Compound; Functional; Remark; Result
Ge/In0.75Ga0.25As0.3125P0.6875 on Ge(001); ML-HSE06 with spin–orbit coupling; this method failed a lab check; band offset VBM(Ge) − VBM(In0.75Ga0.25As0.3125P0.6875) 0.65 eV
InPSb (Sb content 31.25%)/CdS0.375Se0.0625Te0.5625 on InAs0.6875Sb0.3125(001); ML-HSE06 with spin–orbit coupling; this method failed a lab check; band offset VBM(InP0.6875Sb0.3125) − VBM(CdS0.375Se0.0625Te0.5625) 0.53 eV
InAs/MgS0.5Se0.25Te0.25 on GaSb(110); ML-HSE06 with spin–orbit coupling; this method failed a lab check; band offset VBM(InAs) − VBM(MgS0.5Se0.25Te0.25) 1.16 eV
In0.1875Al0.6875Ga0.125As/GaAs on GaAs0.125P0.875(001); ML-HSE06 with spin–orbit coupling; this method failed a lab check; band offset VBM(In0.1875Al0.6875Ga0.125As) − VBM(GaAs) -0.32 eV